Estimated by a model fitted to DFT

ML-estimated r2SCAN+rVV10 run on monoclinic MoO₂ (010) on a BaMg₂Sb₂ (0001) substrate (remark: this method failed a lab check: work of separation) finished: work of separation = 1 J/m²
ML-estimated r2SCAN+rVV10 run on Nb₂GaC (0001) on a Zr₅Te₄ (100) substrate finished: work of separation = 2 J/m²
ML-estimated r2SCAN+rVV10 run on ZnGa₂Te₄ (100) on a GaSb (100) substrate finished: work of separation = 0.7 J/m²
ML-estimated r2SCAN+rVV10 run on YbIn (100) on a K (111) substrate finished: work of separation = 1 J/m²
ML-estimated r2SCAN+rVV10 run on hexagonal CdSe (112̄0) on a PrNbO₄ (221̄) substrate finished: work of separation = 0.8 J/m²
ML-estimated r2SCAN+rVV10 run on Ti₃SiC₂ (0001) on an Os (0001) substrate finished: work of separation = 5.6 J/m²
ML-estimated r2SCAN+rVV10 run on Mg (101̄1) on a SrV₂O₆ (001) substrate (remark: this method failed a lab check: work of separation) finished: work of separation = 1.6 J/m²
ML-estimated r2SCAN+rVV10 run on Pt (111) on a Mo₃Te₄ (011̄2) substrate finished: work of separation = 1.5 J/m²
ML-estimated r2SCAN+rVV10 run on CrSb (101̄0) on a Co₂AlSi₂ (0001) substrate finished: work of separation = 2 J/m²
ML-estimated r2SCAN+rVV10 run on PbS (111) on a Ca₂PI (0001) substrate finished: work of separation = 0.4 J/m²
ML-estimated r2SCAN+rVV10 run on InF₃ (011̄2) on a LaTaO₄ (001) substrate finished: work of separation = 1.2 J/m²
ML-estimated r2SCAN+rVV10 run on Immm K2PtS2(011) on P63/mmc AgCoO2(10-10) finished: work of separation = 0.5 J/m²
ML-estimated r2SCAN+rVV10 run on InAs (111)A on a Ca₂AsI (0001) substrate finished: work of separation = 0.5 J/m²
ML-estimated r2SCAN+rVV10 run on PdHg (101) on a MoP (101̄0) substrate finished: work of separation = 2.1 J/m²
ML-estimated r2SCAN+rVV10 run on Pm-3m SrHg(111) on P21/m HfSe3(001) (remark: this method failed a lab check: work of separation) finished: work of separation = 1.6 J/m²
ML-estimated r2SCAN+rVV10 run on Ti₂C (111) on a ScCl₃ (0001) substrate (remark: this method failed a lab check: work of separation) finished: work of separation = 1.5 J/m²
ML-estimated r2SCAN+rVV10 run on Pd₃B (001) on a K (110) substrate finished: work of separation = 1.5 J/m²
ML-estimated r2SCAN+rVV10 run on P63/mcm Nb5N6(10-10) on Fd-3m Bi2Ir2O7(100) finished: work of separation = 3.3 J/m²
ML-estimated r2SCAN+rVV10 run on LaPt₂ (111) on a MgCl₂ (0001) substrate (remark: this method failed a lab check: work of separation) finished: work of separation = 0.5 J/m²
ML-estimated r2SCAN+rVV10 run on Ta₅Ge₃ (110) on a Ta₅Si₃ (101) substrate finished: work of separation = 4.5 J/m²
ML-estimated r2SCAN+rVV10 run on SiTe₂ (101̄0) on a PtTe (0001) substrate finished: work of separation = 0.3 J/m²
ML-estimated r2SCAN+rVV10 run on P4/mmm Ba2Nb5O9(001) on Pm-3m Mg3NF3(100) (remark: this method failed a lab check: work of separation) finished: work of separation = 2.6 J/m²
ML-estimated r2SCAN+rVV10 run on YNiSb (110) on an Al₂TiO₅ (011) substrate finished: work of separation = 0.7 J/m²
ML-estimated r2SCAN+rVV10 run on ScB₁₂ (111) on a TiIr₃ (100) substrate finished: work of separation = 6.2 J/m²
ML-estimated r2SCAN+rVV10 run on CoAl (110)/Sn-terminated CaSnO₃ (010) (orthorhombic perovskite structure) interface (remark: this method failed a lab check: a work of adhesion's change between two substrates) finished: work of separation = 2.1 J/m²
ML-estimated r2SCAN+rVV10 run on Sr₂GeSe₄ (010) on a Ba₂ZnSb₂ (010) substrate finished: work of separation = 0.6 J/m²
ML-estimated r2SCAN+rVV10 run on CaAg (001) on an AgAlS₂ (101) substrate (remark: this method failed a lab check: work of separation) finished: work of separation = 1.6 J/m²
ML-estimated r2SCAN+rVV10 run on HfSi (001) on a rhombohedral Al₂O₃ (011̄2) substrate (remark: this method failed a lab check: work of separation) finished: work of separation = 1 J/m²
ML-estimated r2SCAN+rVV10 run on Ce(111) on YAlO3(010) (orthorhombic perovskite structure) (remark: this method failed a lab check: a work of adhesion's change between two substrates) finished: work of separation = 3 J/m²
ML-estimated r2SCAN+rVV10 run on Sn₂S₃ (001) on a MgO (100) substrate finished: work of separation = 0.4 J/m²
ML-estimated r2SCAN+rVV10 run on Yb₃Si₅ (101̄1) on a hexagonal CdS (112̄0) substrate (remark: this method failed a lab check: work of separation) finished: work of separation = 1.3 J/m²
ML-estimated r2SCAN+rVV10 run on TiO (001) on a MnF₂ (101) substrate (remark: this method failed a lab check: work of separation) finished: work of separation = 2 J/m²